These calculated values have been blurred a little, so none is exact.

In this work, the binding energy Eb for V_O²⁺ + H_i⁺ -> (V_O-H_i)³⁺ (positive = bound) for a vacancy of O next to interstitial H in cubic Y2O3 (Ia-3) at the approximate PBE0 level is -0.6 eV.
The approximate r2SCAN meta-GGA functional places the binding energy Eb for C_O⁻ + Mg_Si²⁻ -> (C_O-Mg_Si)³⁻ (positive = bound) for a nearest-neighbor C_O–Mg_Si pair in α-quartz SiO2 (No. 154) (remark: C_O–Mg_Si(-3) may not be converged) at about -2.0 eV.
The binding energy Eb for F_O⁺ + V_Be⁻ -> (F_O-V_Be)⁰ (positive = bound) obtained with approximate r2SCAN meta-GGA for F on O's site next to a vacancy of Be in wurtzite BeO (P63mc) is about 1.88 eV.
With exchange and correlation described by approximate PBE0, the binding energy Eb for S_O²⁺ + W_Hf²⁺ -> (S_O-W_Hf)⁴⁺ (positive = bound) for S on O's site next to W on Hf's site in monoclinic HfO2 (P21/c) (remark: a level of S_O–W_Hf may be missing) is -0.32 eV.
Approximate PBE0 | a nearest-neighbor Si_Al–V_O pair in corundum (Al2O3) (remark: Si_Al–v_O can rearrange into a lower defect) | binding energy Eb for Si_Al⁺ + V_O²⁺ -> (Si_Al-V_O)³⁺ (positive = bound) | about -1.3 eV
We consider a nearest-neighbor Ga_As–Sn_Ga pair in ZB GaAs (remark: Ga_As–Sn_Ga(-1) can rearrange into a lower defect), for which the approximate HSE06 hybrid DFT binding energy Eb for Fermi level at the conduction band minimum (positive = bound) is 1.3 eV.
In this work, the binding energy Eb for B_C⁰ + B_Si⁻ -> (B_C-B_Si)⁻ (positive = bound) for a nearest-neighbor B_C–B_Si pair in 3C-SiC (No. 216) at the approximate r2SCAN meta-GGA level is 0.91 eV.
For a nearest-neighbor Al_Ga–F_i pair in InGaZnO4 (No. 10, compositionally ordered alloy) (remark: Al_Ga–F_i can rearrange into a lower defect; F_i can rearrange into a lower defect), the approximate PBE0 binding energy Eb for Al_Ga⁰ + F_i²⁺ -> (Al_Ga-F_i)²⁺ (positive = bound) is 0.34 eV.
For Al on Hf's site next to La on Hf's site in HfO2 (Pca21), the approximate PBE0 binding energy Eb for Al_Hf⁻ + La_Hf⁻ -> (Al_Hf-La_Hf)²⁻ (positive = bound) is about 0.48 eV.
For the binding energy Eb for Sb_Sn⁺ + V_O²⁺ -> (Sb_Sn-V_O)³⁺ (positive = bound) of a nearest-neighbor Sb_Sn–V_O pair in rutile SnO2 (No. 136), approximate HSE06 hybrid DFT yields about -1.11 eV.
Approximate r2SCAN meta-GGA puts the binding energy Eb for C_O⁶⁺ + Mg_Hf²⁻ -> (C_O-Mg_Hf)⁴⁺ (positive = bound) for C on O's site next to Mg on Hf's site in HfO2 (Pca21) (remark: the host may rearrange around C_O(+6); C_O(+6) may not be converged) at 3.2 eV.
Entry for a nearest-neighbor Ca_Ga–Zr_Ga pair in monoclinic Ga2O3: approximate r2SCAN meta-GGA binding energy Eb for Ca_Ga⁰ + Zr_Ga⁺ -> (Ca_Ga-Zr_Ga)⁺ (positive = bound) = about 0.3 eV.
Next is a nearest-neighbor Ca_Hf–V_O pair in baddeleyite-type HfO2, where approximate HSE06 hybrid DFT puts the binding energy Eb for Fermi level at the conduction band minimum (positive = bound) at -0.70 eV.
